Crystal  Space group  Case  Theory  Remark  Result
(10-2) Pd2InTe surface  P21/c  -  ML-RPBE  -  oxygen adsorption energy calculated with the RPBE functional 1.53 eV
Cs4K2CoIrC12N12  C2221  (031) surface, from the bulk band edges  ML-r2SCAN  -  ionization potential 6.76 eV
Ti2PtB2  Pnnm  (110) surface  ML-r2SCAN  -  electron work function 4.13 eV
Pb4Sb2Te7  R-3m  -  ML-r2SCAN+rVV10  -  ΔEf -0.33 eV atom⁻¹
α-Ga2O3(0001) with a ZrCo2 overlayer  -  -  ML-r2SCAN with HSE06 band edges  this method failed a lab check  Schottky barrier Φn 0.18 eV
GdScFe4CoBiO12  P1  -  ML-r2SCAN  without LO-TO splitting  maximum zone-center phonon frequency (no LO-TO splitting) 671 cm⁻¹
Fe0.87Cr0.06Ta0.05Co0.02 glass  -  -  ML-r2SCAN  a learned potential made the glass  formation energy E_f 0.18 eV atom⁻¹
BaAg2GeS4  I-42m  -  ML-HSE06  -  static dielectric constant ε0 10.4
In impurity in Mo at T = 450 K  -  -  ML-r2SCAN  -  grain-boundary segregation free energy ΔG_seg -0.95 eV
MnCdSeS  R3m  H_S  ML-r2SCAN+rVV10 with HSE06 band edges  further charges may be stable  donor level (0/1+) above Ev 1.34 eV
largely disordered Pt3Sc–alumina interface, with 7 O/nm² at the interface  -  -  ML-r2SCAN  a learned potential made the glass; this method failed a lab check  effective work function (EWF) 5.62 eV
Nb12WO33  P1  -  ML-HSE06  -  estimated bandgap energy 3.29 eV
GaSbS3  P21/c  Ga/Sb site exchange, charge: 0  ML-r2SCAN  -  site-exchange energy for two neighboring atoms 1.74 eV
LaY3ScAl3Ga6  P6/mmm  -  ML-r2SCAN  -  estimated bandgap energy 0.00 eV
Be4Al6O13  R3m  -  ML-HSE06  -  estimated bandgap energy 7.37 eV
amorphous Zr0.56Ta0.3Au0.05N0.09  -  -  ML-r2SCAN  a learned potential made the glass  mass per unit volume 9.75 g cm⁻³
amorphous Ta61Nb24B8Pd7  -  -  ML-r2SCAN  a learned potential made the glass; the modulus is about 15% above a fully relaxed glass's  Young's modulus E 141 GPa
amorphous Ge25P59Ga16  -  -  ML-r2SCAN+rVV10  a learned potential made the glass  mass per unit volume 3.90 g cm⁻³
amorphous aluminum hafnium oxynitride (Hf/(Al+Hf) = 0.24, N/(N+O) = 0.46)  -  -  ML-r2SCAN  a learned potential made the glass  zero-frequency dielectric constant 12.8
amorphous Al0.43Ge0.32P0.13B0.12O1.79  -  -  ML-r2SCAN  a learned potential made the glass  zero-frequency dielectric constant 6.29
Pb2VO2F5  Pc  -  ML-HSE06  -  estimated bandgap energy 4.00 eV
β-AlIn0.5Ga0.5O3/β-Al0.25In0.5Ga1.25O3 on β-Ga2O3(−201)  -  -  an ML model of a dielectric-dependent hybrid + spin-orbit coupling  this method failed a lab check  valence band lineup (β-AlIn0.5Ga0.5O3 measured from β-Al0.25In0.5Ga1.25O3) -0.16 eV
Ra2AlAmO5  P21/c  Am_Al  ML-r2SCAN with HSE06 band edges  further charges may be stable  acceptor ionization energy (1-/0) 2.36 eV
(010) Na2Te2 surface  Pbam  from the bulk band edges  ML-HSE06  -  ionization potential 4.11 eV